Approximate values from a learned model for real and hypothetical materials:

According to an ML model of the study of adsorption in HSE06+D4 (starting from r2SCAN's structures), the (01-15) surface of rhombohedral YZr4S8 (No. 166) has an adsorption energy of H by HSE06+D4 of 0.10 eV.

At the ML-RPBE level, the (0001) surface of trigonal LiSrCu2Sb2 (No. 164) shows an adsorption energy of H by RPBE of 0.23 eV.

According to ML-RPBE, the (212) surface of tetragonal Al3Zn3Ga2Re2Pt4 (No. 75) has an adsorption energy of H by RPBE of -0.54 eV.

At the ML-DFT (r2SCAN) level, the (110) surface of cubic Ir2TiBi (No. 225) shows an adsorption energy of O by r2SCAN of -0.79 eV.

At the ML model of the study of adsorption in HSE06 (starting from r2SCAN's structures) level, the (100) surface of monoclinic PbZr3O7 (No. 11) shows an adsorption energy of OH by HSE06 of 1.80 eV.

According to ML-RPBE, the (20-1) surface of monoclinic Mo2Pd3 (No. 12) has an adsorption energy of O by RPBE of -0.38 eV.

According to ML-RPBE, the (0001) surface of rhombohedral Ac2CCl (No. 166) has an adsorption energy of N by RPBE of -1.23 eV.

At the ML-RPBE level, the (001) surface of orthorhombic SmCo2Ca (No. 51) shows an adsorption energy of CO by RPBE of -1.07 eV.

At the ML-RPBE level, the (20-1) surface of monoclinic Mg2NiGe2 (No. 12) shows an adsorption energy of H by RPBE of 0.09 eV.

At the ML-DFT (r2SCAN) level, the (11-20) surface of rhombohedral Sr3Ni3Ag4 (No. 160) shows an adsorption energy of H by r2SCAN of -0.74 eV.

According to ML-DFT (r2SCAN), the (101) surface of tetragonal CaMg2Ga (No. 129) has an adsorption energy of H by r2SCAN of -0.58 eV.

At the ML-DFT (r2SCAN) level, the (10-14) surface of rhombohedral Li4Sn (No. 166) shows an adsorption energy of H by r2SCAN of -0.30 eV.

According to ML-RPBE, the (11-21) surface of U2Fe12Si7 (P-6) has an adsorption energy of H by RPBE of -0.77 eV.

At the ML-DFT (r2SCAN) level, the (100) surface of orthorhombic InTaO2 (No. 25) shows an adsorption energy of NH3 by r2SCAN of -0.70 eV.

At the ML model of the study of adsorption in HSE06 (starting from r2SCAN's structures) level, the (102) surface of orthorhombic Nb7Co6Au6Mg2Sn7 (No. 38) shows an adsorption energy of H by HSE06 of -0.92 eV.

According to ML-RPBE, the (10-11) surface of trigonal Ge3Pt6HgGa2 (No. 143) has an adsorption energy of N by RPBE of 1.44 eV.

At the ML-RPBE level, the (100) surface of LaNiGa2 (Cmmm) shows an adsorption energy of S by RPBE of -2.47 eV.

At the ML model of the study of adsorption in HSE06+D4 (starting from r2SCAN's structures) level, the (100) surface of ThScRu4 (F-43m) shows an adsorption energy of O by HSE06+D4 of -1.96 eV.

According to ML-RPBE, the (104) surface of tetragonal Fe5GaP (No. 123) has an adsorption energy of H by RPBE of -0.74 eV.

According to ML-RPBE, the (0001) surface of Sc2Ga3N5 (P63mc) has an adsorption energy of N by RPBE of 1.86 eV.

According to ML-RPBE, the (10-13) surface of NiAuSn (P63/mmc) has an adsorption energy of C by RPBE of 3.34 eV.

At the ML model of the study of adsorption in HSE06+D4 (starting from r2SCAN's structures) level, the (0001) surface of MoGaAl (P3212) shows an adsorption energy of CO by HSE06+D4 of -2.36 eV.

At the ML-RPBE level, the (111) surface of cubic CoIr3 (No. 221) shows an adsorption energy of O by RPBE of 0.51 eV.

According to an ML model of the study of adsorption in HSE06+D4 (starting from r2SCAN's structures), the (40-41) surface of HfV(PO4)3 (R-3) has an adsorption energy of H2O by HSE06+D4 of -1.38 eV.